Estimates, from a fitted model

# ML-estimated band gap [eV]; ML-estimated energy of formation [eV/atom]
Ag3Er2CsS5 2.38 -1.36
Pb0.05Sn0.95F4 5.66 -2.43
KScBaS3 3.03 -2.16
Ag2.6Ba6Sn4.4S16 1.88 -1.32
KCl0.94O0.06 7.26 -2.21
K0.94Cs0.06V2I3O13 2.29 -1.24
PtCuNa2O4 1.33 -1.23
Sr2CdSe2.91S0.09 2.57 -1.75